A fitted model's guesses (not simulated directly).

Q: What does ML-r2SCAN+rVV10 give for CaSb2F8 in C2/m (remark: without LO-TO splitting)?
A: The highest optical phonon frequency at Γ is 549 cm⁻¹.

Q: What does ML-r2SCAN+rVV10 give for amorphous Si19P8Se73 (remark: a learned potential made the glass)?
A: The modulus of elasticity is 12.2 GPa.

Task: estimate the ML-r²SCAN result for CaSeO3 in I-4.
Answer: predicted band-gap energy 4.67 eV

Task: estimate the ML-r2SCAN with HSE06 band edges result for ZrH on AlN(10-10) (remark: this method failed a lab check).
Answer: E_c − E_F at the interface 2.34 eV